Estimates, from a fitted model

ML-estimated thermal conductivity [W/(cm K)]
Zn4ErGa3O10 is 0.076
Eu0.9Y0.1O0.96 is 0.0222
YCoP is 0.051
SrSe3 is 0.0116
In7S10 is 0.0245
Hf3FFe8 is 0.118
H5PbC3SO6 is 0.0111
GaGe3 is 0.223
SmZn3CrP4 is 0.0261
Li2Pb2Ge2O7 (P-3) is 0.0178
Y0.5Bi0.5Au3O6 (C2/m) is 0.0280
Ge6Br10O7 is 0.0160
Ti4CrS8 is 0.0190
Pb0.92Sn0.08S is 0.0127
Sb0.1Ga0.9SeCl is 0.0114
Cs4Ta6As9S9Se3 is 0.0130
Nd2.964Pb0.036Fe5O12 is 0.0442
KAgTe is 0.0103
Nd3Si2BrO8 is 0.0193
Sc0.13Ga0.87N is 0.165
Co0.5Mn0.5S2 is 0.0473
KSn2As3 (C2/c) is 0.0198
F2Pb0.9Eu0.1 is 0.0098
CaBe0.8Co1.2As2 is 0.120